Estimates from a network trained on simulations for materials that may not exist (not first-principles results)

* YCu3AgBe (R3m), (0001) surface: ML-r²SCAN r²SCAN ΔE_ads(S) -3.0 eV
* Zn2Mg4Ag (101) surface (Cmmm): ML-RPBE energy of oxygen adsorption with the revised Perdew–Burke–Ernzerhof (RPBE) functional -1.4 eV
* RuBiS (100) surface (P2_13): ML-RPBE RPBE-calculated adsorption energy E_ads for CH3 0.9 eV
* Al2Zr3Pm4La6Ge10 (011) surface (Immm): an ML model of the study of adsorption in HSE06+D4 (starting from r²SCAN's structures) CO adsorption energy (HSE06+D4) -2.5 eV
* RhPtLa (210) surface (Pnma): an ML model of the study of adsorption in HSE06+D4 (starting from r²SCAN's structures) H adsorption energy (HSE06+D4) -0.9 eV
* gallium(I) selenide (01-12) surface (P-3): ML-RPBE energy of hydrogen adsorption with the revised Perdew–Burke–Ernzerhof (RPBE) functional 0.4 eV
* Pb8PtNi7 (-111) surface (P-1): ML-BEEF-vdW, on RPBE's structures Cl adsorption energy (BEEF-vdW) -1.0 eV
* U2GeS (01-15) surface (R3m): ML-RPBE RPBE-calculated adsorption energy E_ads for CO -1.2 eV
* CuTiGe (10-10) surface (P-62m): ML-RPBE energy of hydrogen adsorption with the revised Perdew–Burke–Ernzerhof (RPBE) functional -0.7 eV
* CrYC2 (010) surface (Pnma): ML-RPBE energy of nitrogen adsorption with the revised Perdew–Burke–Ernzerhof (RPBE) functional -1.1 eV
* Re2MnGeB2 (11-2) surface (C2/m): ML-RPBE energy of oxygen adsorption with the revised Perdew–Burke–Ernzerhof (RPBE) functional -0.6 eV
* U2TiC2 (Cmce), (101) surface: ML-RPBE energy of carbon adsorption with the revised Perdew–Burke–Ernzerhof (RPBE) functional 1.1 eV
* V3Se4 (P63/m), (10-10) surface: ML-r²SCAN r²SCAN ΔE_ads(H) -0.9 eV
* calcium telluride (01-18) surface (R-3m): ML-BEEF-vdW, on RPBE's structures OOH adsorption energy (BEEF-vdW) 3.2 eV
* Sc4SiTeSe2 (001) surface (P2/m): an ML model of the study of adsorption in HSE06 (starting from r²SCAN+rVV10's structures) oxygen adsorption energy calculated with the HSE06 hybrid functional -1.6 eV
* Bi5Ag5Te4Se6 (40-1) surface (C2/m): an ML model of the study of adsorption in HSE06+D4 (starting from r²SCAN's structures) O adsorption energy (HSE06+D4) 1.7 eV
* SnPdCa (101) surface (Pnma): an ML model of the study of adsorption in HSE06 (starting from r²SCAN+rVV10's structures) ΔE_ads(CO) at the HSE06 level -1.1 eV
* Sc2VTi3Se2 (10-10) surface (P3m1): ML-RPBE energy of hydrogen adsorption with the revised Perdew–Burke–Ernzerhof (RPBE) functional -0.9 eV
* IrIn2O5 (021) surface (P2_1/c): ML-RPBE RPBE-calculated adsorption energy E_ads for NH3 -1.4 eV
* GaPd15S2 (P-3), (0001) surface: an ML model of the study of adsorption in HSE06 (starting from r²SCAN's structures) sulfur adsorption energy calculated with the HSE06 hybrid functional -1.4 eV
* Sc2CaGe2 (0001) surface (P-3m1): ML-r²SCAN r²SCAN ΔE_ads(F) -2.4 eV
* NiZr (111) surface (Pm-3m): ML-RPBE energy of hydrogen adsorption with the revised Perdew–Burke–Ernzerhof (RPBE) functional -0.6 eV
* Rh6RuCr3Zn8 (104) surface (P4/mmm): an ML model of the study of adsorption in HSE06 (starting from r²SCAN's structures) hydrogen adsorption energy calculated with the HSE06 hybrid functional -0.8 eV
* palmierite-type strontium orthovanadate (0001) surface: ML-RPBE energy of hydrogen adsorption with the revised Perdew–Burke–Ernzerhof (RPBE) functional 0.8 eV